Estimated by a model fitted to DFT

estimated r2SCAN+rVV10 predicts that the Pd(001)/Cu2O(111) (cuprite structure) interface (remark: this method failed a lab check: a work of adhesion's change between two substrates) has a work of separation of 2.25 J/m².
estimated r2SCAN+rVV10 predicts that the Tm(0001) (P6_3/mmc)/NbSi2(0001) (P6_222) interface has a work of separation of 3.39 J/m².
estimated r2SCAN+rVV10 gives the TiO(20-1) (C2/m)/SrCl2(111) (Fm-3m) interface (remark: this method failed a lab check: work of separation) a work of separation of 0.43 J/m².
estimated r2SCAN+rVV10 gives the Co2FeSi(110) (Fm-3m)/FePd(001) (P4/mmm) interface a work of separation of 4.32 J/m².
estimated r2SCAN+rVV10 predicts that the SiTe2(01-11) (P-3m1)/RuAl(110) (Pm-3m) interface has a work of separation of 2.4 J/m².
estimated r2SCAN+rVV10 predicts that Be(0001) on Na2O(110) (antifluorite structure) (remark: this method failed a lab check: a work of adhesion's change between two substrates) has a work of separation of 1.44 J/m².
estimated r2SCAN+rVV10 predicts that the MoO2(100) (P4_2/mnm)/Ti3Al(10-10) (P6_3/mmc) interface has a work of separation of 4.42 J/m².
estimated r2SCAN+rVV10 predicts that the Mo2GaC(0001) (P6_3/mmc)/TiIr3(111) (Pm-3m) interface has a work of separation of 5.68 J/m².